Values estimated by a neural network for possibly hypothetical materials:

| crystal | symmetry | system | functional | remark | acceptor level (0/1-) above Ev [eV] |
|---|---|---|---|---|---|
| tetragonal As2O5 | - | N(O) | ML-r²SCAN with HSE06 band edges | further charges may be stable | 2.39 |
| tetragonal Ti3GeO8 | I-42m, no. 121 | Co(Ti) | ML-r²SCAN with HSE06 band edges | further charges may be stable | 1.52 |